{"formula": "PuNi2P2", "sg": "I4/mmm", "case": "(103) surface", "xc": "ML-r2SCAN", "adsorption energy of F by r2SCAN [eV]": -1.65}
{"formula": "RbLuTe4", "sg": "No. 125", "xc": "ML-r2SCAN", "mean lattice thermal conductivity with one isotope of each element at 300 K by the Boltzmann equation in r2SCAN [W/(m K)]": 1.07}